Al0.9375Ga0.0625N/In0.1875Ga0.8125N on GaN(0001) was studied in ML-HSE06 with spin–orbit coupling (remark: this method failed a lab check), where its E_c(In₀.₁₈₇₅Ga₀.₈₁₂₅N) - E_c(Al₀.₉₃₇₅Ga₀.₀₆₂₅N) equals -1.58 eV.
Within ML-HSE06 with spin–orbit coupling, the AlAs₀.₄₃₇₅P₀.₅₆₂₅–In₀.₂₅Al₀.₃₇₅Ga₀.₃₇₅P heterointerface (substrate: GaP(001)) (remark: this method failed a lab check) is found to have an E_c(In₀.₂₅Al₀.₃₇₅Ga₀.₃₇₅P) - E_c(AlAs₀.₄₃₇₅P₀.₅₆₂₅) of 0.27 eV.
Within ML-HSE06 with spin–orbit coupling, the In₀.₅Ga₀.₅As₀.₉₃₇₅Sb₀.₀₆₂₅–GaSb heterointerface (substrate: InP(110)) (remark: this method failed a lab check) is found to have an E_c(GaSb) - E_c(In₀.₅Ga₀.₅As₀.₉₃₇₅Sb₀.₀₆₂₅) of 0.72 eV.
Within ML-HSE06 with spin–orbit coupling, the Si₀.₃₄₃₇₅Ge₀.₆₅₆₂₅–In₀.₂₅Al₀.₇₅As heterointerface (substrate: InP(001)) (remark: this method failed a lab check) is found to have an E_c(In₀.₂₅Al₀.₇₅As) - E_c(Si₀.₃₄₃₇₅Ge₀.₆₅₆₂₅) of 0.59 eV.
Within ML-HSE06 with spin–orbit coupling, the Ge–Zn₀.₅₆₂₅Cd₀.₄₃₇₅S heterointerface (substrate: Si(001)) (remark: this method failed a lab check) is found to have an E_c(Zn₀.₅₆₂₅Cd₀.₄₃₇₅S) - E_c(Ge) of -0.24 eV.
Within ML-HSE06 with spin–orbit coupling, the Al₀.₄₃₇₅Ga₀.₅₆₂₅As–Hg₀.₃₇₅Zn₀.₆₂₅S₀.₆₈₇₅Se₀.₂₅Te₀.₀₆₂₅ heterointerface (substrate: GaAs₀.₅₆₂₅P₀.₄₃₇₅(001)) (remark: this method failed a lab check) is found to have an E_c(Hg₀.₃₇₅Zn₀.₆₂₅S₀.₆₈₇₅Se₀.₂₅Te₀.₀₆₂₅) - E_c(Al₀.₄₃₇₅Ga₀.₅₆₂₅As) of -0.98 eV.
Within ML-HSE06 with spin–orbit coupling, the CdS₀.₈₇₅Se₀.₁₂₅–Hg₀.₂₅Cd₀.₇₅S heterointerface (substrate: InP(001)) (remark: this method failed a lab check) is found to have an E_c(Hg₀.₂₅Cd₀.₇₅S) - E_c(CdS₀.₈₇₅Se₀.₁₂₅) of -0.31 eV.
Within ML-HSE06 with spin–orbit coupling, the Ge–Si₀.₈₄₃₇₅Ge₀.₁₅₆₂₅ heterointerface (substrate: Al₀.₅Ga₀.₅P(001)) (remark: this method failed a lab check) is found to have an E_c(Si₀.₈₄₃₇₅Ge₀.₁₅₆₂₅) - E_c(Ge) of -0.37 eV.
the GaAs₀.₄₃₇₅P₀.₅₆₂₅–In₀.₅Ga₀.₅As₀.₈₇₅Sb₀.₁₂₅ heterointerface (substrate: AlAs₀.₂₅Sb₀.₇₅(001)) was studied in ML-HSE06 with spin–orbit coupling (remark: this method failed a lab check), where its E_c(In₀.₅Ga₀.₅As₀.₈₇₅Sb₀.₁₂₅) - E_c(GaAs₀.₄₃₇₅P₀.₅₆₂₅) equals -0.31 eV.
the Al₀.₆₈₇₅Ga₀.₃₁₂₅As₀.₅₆₂₅Sb₀.₄₃₇₅–In₀.₀₆₂₅Al₀.₆₂₅Ga₀.₃₁₂₅As heterointerface (substrate: GaAs(001)) was studied in ML-HSE06 with spin–orbit coupling (remark: this method failed a lab check), where its E_c(In₀.₀₆₂₅Al₀.₆₂₅Ga₀.₃₁₂₅As) - E_c(Al₀.₆₈₇₅Ga₀.₃₁₂₅As₀.₅₆₂₅Sb₀.₄₃₇₅) equals 0.09 eV.
the In₀.₆₂₅Al₀.₃₇₅As₀.₀₆₂₅P₀.₉₃₇₅–AlAs₀.₉₃₇₅Sb₀.₀₆₂₅ heterointerface (substrate: In₀.₁₈₇₅Al₀.₈₁₂₅As(110)) was studied in ML-HSE06 with spin–orbit coupling (remark: this method failed a lab check), where its E_c(AlAs₀.₉₃₇₅Sb₀.₀₆₂₅) - E_c(In₀.₆₂₅Al₀.₃₇₅As₀.₀₆₂₅P₀.₉₃₇₅) equals -0.09 eV.
the GaSb–Al₀.₀₆₂₅Ga₀.₉₃₇₅As₀.₀₆₂₅Sb₀.₉₃₇₅ heterointerface (substrate: GaSb(001)) was studied in ML-HSE06 with spin–orbit coupling (remark: this method failed a lab check), where its E_c(Al₀.₀₆₂₅Ga₀.₉₃₇₅As₀.₀₆₂₅Sb₀.₉₃₇₅) - E_c(GaSb) equals -0.05 eV.
the AlAs₀.₆₈₇₅P₀.₃₁₂₅–Al₀.₆₈₇₅Ga₀.₃₁₂₅P heterointerface (substrate: InP(001)) was studied in ML-HSE06 with spin–orbit coupling (remark: this method failed a lab check), where its E_c(Al₀.₆₈₇₅Ga₀.₃₁₂₅P) - E_c(AlAs₀.₆₈₇₅P₀.₃₁₂₅) equals -0.12 eV.
the In₀.₃₁₂₅Ga₀.₆₈₇₅As₀.₃₇₅P₀.₆₂₅–Al₀.₀₆₂₅Ga₀.₉₃₇₅As heterointerface (substrate: Ge(110)) was studied in ML-HSE06 with spin–orbit coupling (remark: this method failed a lab check), where its E_c(Al₀.₀₆₂₅Ga₀.₉₃₇₅As) - E_c(In₀.₃₁₂₅Ga₀.₆₈₇₅As₀.₃₇₅P₀.₆₂₅) equals -0.03 eV.
Within ML-HSE06 with spin–orbit coupling, the Al₀.₅Ga₀.₅Sb–AlAs₀.₁₂₅Sb₀.₈₇₅ heterointerface (substrate: AlAs₀.₁₂₅Sb₀.₈₇₅(001)) (remark: this method failed a lab check) is found to have an E_c(AlAs₀.₁₂₅Sb₀.₈₇₅) - E_c(Al₀.₅Ga₀.₅Sb) of 0.01 eV.
the In₀.₆₂₅Ga₀.₃₇₅As–In₀.₁₈₇₅Al₀.₈₁₂₅As₀.₇₅Sb₀.₂₅ heterointerface (substrate: In₀.₈₂Al₀.₁₈As(001)) was studied in ML-HSE06 with spin–orbit coupling (remark: this method failed a lab check), where its E_c(In₀.₁₈₇₅Al₀.₈₁₂₅As₀.₇₅Sb₀.₂₅) - E_c(In₀.₆₂₅Ga₀.₃₇₅As) equals 1.01 eV.
the Al₀.₂₅In₀.₇₅As₀.₆₂₅P₀.₃₇₅–GaAs heterointerface (substrate: GaAs(001)) was studied in ML-HSE06 with spin–orbit coupling (remark: this method failed a lab check), where its E_c(GaAs) - E_c(Al₀.₂₅In₀.₇₅As₀.₆₂₅P₀.₃₇₅) equals 0.07 eV.
Within ML-HSE06 with spin–orbit coupling, MgS0.3125Te0.6875/Hg0.1875Cd0.8125Se on CdTe(001) (remark: this method failed a lab check) is found to have an E_c(Hg₀.₁₈₇₅Cd₀.₈₁₂₅Se) - E_c(MgS₀.₃₁₂₅Te₀.₆₈₇₅) of -1.58 eV.
Within ML-HSE06 with spin–orbit coupling, the AlAs₀.₆₈₇₅P₀.₃₁₂₅–AlAs₀.₈₁₂₅P₀.₁₈₇₅ heterointerface (substrate: In₀.₃₁₂₅Ga₀.₆₈₇₅As(110)) (remark: this method failed a lab check) is found to have an E_c(AlAs₀.₈₁₂₅P₀.₁₈₇₅) - E_c(AlAs₀.₆₈₇₅P₀.₃₁₂₅) of 0.06 eV.
Within ML-HSE06 with spin–orbit coupling, the In₀.₈₁₂₅Ga₀.₁₈₇₅P–MgS₀.₂₅Te₀.₇₅ heterointerface (substrate: GaSb(110)) (remark: this method failed a lab check) is found to have an E_c(MgS₀.₂₅Te₀.₇₅) - E_c(In₀.₈₁₂₅Ga₀.₁₈₇₅P) of 1.43 eV.
Within ML-HSE06 with spin–orbit coupling, the In₀.₈₁₂₅Ga₀.₁₈₇₅As₀.₀₆₂₅P₀.₉₃₇₅–InP heterointerface (substrate: InP(001)) (remark: this method failed a lab check) is found to have an E_c(InP) - E_c(In₀.₈₁₂₅Ga₀.₁₈₇₅As₀.₀₆₂₅P₀.₉₃₇₅) of -0.01 eV.
Within ML-HSE06 with spin–orbit coupling, the AlAs₀.₉₃₇₅Sb₀.₀₆₂₅–In₀.₁₈₇₅Al₀.₆₂₅Ga₀.₁₈₇₅P heterointerface (substrate: GaAs(001)) (remark: this method failed a lab check) is found to have an E_c(In₀.₁₈₇₅Al₀.₆₂₅Ga₀.₁₈₇₅P) - E_c(AlAs₀.₉₃₇₅Sb₀.₀₆₂₅) of -0.16 eV.
the In₀.₁₈₇₅Al₀.₇₅Ga₀.₀₆₂₅N–Mg₀.₃₇₅Cd₀.₂₅Zn₀.₃₇₅O heterointerface (substrate: GaN(0001)) was studied in ML-HSE06 with spin–orbit coupling (remark: this method failed a lab check), where its E_c(Mg₀.₃₇₅Cd₀.₂₅Zn₀.₃₇₅O) - E_c(In₀.₁₈₇₅Al₀.₇₅Ga₀.₀₆₂₅N) equals -0.76 eV.
Al0.875Ga0.125P/In0.0625Al0.9375As0.75P0.25 on In0.1875Ga0.8125As(001) was studied in ML-HSE06 with spin–orbit coupling (remark: this method failed a lab check), where its E_c(In₀.₀₆₂₅Al₀.₉₃₇₅As₀.₇₅P₀.₂₅) - E_c(Al₀.₈₇₅Ga₀.₁₂₅P) equals 0.30 eV.